Estimated by a model fitted to DFT

P63/mmc Ta3AlC2(0001) on P63/m Ba4Ta2O9(0001) by estimated r2SCAN+rVV10 (remark: this method failed a lab check: work of separation) -> W<sub>sep</sub> 0.67 J/m2
tetragonal TiAlN<sub>2</sub>(001) [rock salt (100)]/fcc Ag(100) by estimated r2SCAN+rVV10 -> W<sub>sep</sub> 2.01 J/m2
tetragonal CoPt(101)/tetragonal BaHI(001) by estimated r2SCAN+rVV10 (remark: this method failed a lab check: work of separation) -> W<sub>sep</sub> 0.77 J/m2
Li(110)/Si-terminated X1 oxyorthosilicate-structured La<sub>2</sub>SiO<sub>5</sub>(010) interface by estimated r2SCAN+rVV10 (remark: this method failed a lab check: a work of adhesion's change between two substrates) -> W<sub>sep</sub> 1.03 J/m2
orthorhombic Li<sub>2</sub>PdO<sub>2</sub>(001)/tetragonal PbTiO<sub>3</sub>(100) by estimated r2SCAN+rVV10 -> W<sub>sep</sub> 1.67 J/m2
fcc Ag(111)/cubic Ge(111) by estimated r2SCAN+rVV10 (remark: this method failed a lab check: work of separation) -> W<sub>sep</sub> 1.92 J/m2
La(111) on TiO2(001) (brookite structure) by estimated r2SCAN+rVV10 (remark: this method failed a lab check: a work of adhesion's change between two substrates) -> W<sub>sep</sub> 2.14 J/m2
Im-3m Ta(111) on Fm-3m Co2MnGe(110) by estimated r2SCAN+rVV10 -> W<sub>sep</sub> 4.41 J/m2
sulvanite-type Cu<sub>3</sub>TaTe<sub>4</sub>(100)/trigonal BaZnO<sub>2</sub>(10-12) by estimated r2SCAN+rVV10 -> W<sub>sep</sub> 0.9 J/m2
hexagonal PtSb(10-10)/β′-NbRu(110) by estimated r2SCAN+rVV10 -> W<sub>sep</sub> 3.01 J/m2
C2/m Ni3Sn4(100) on Pm-3m YPd3(111) by estimated r2SCAN+rVV10 -> W<sub>sep</sub> 2.7 J/m2
tetragonal ZrAl<sub>3</sub>(101)/orthorhombic YSi(010) by estimated r2SCAN+rVV10 -> W<sub>sep</sub> 1.99 J/m2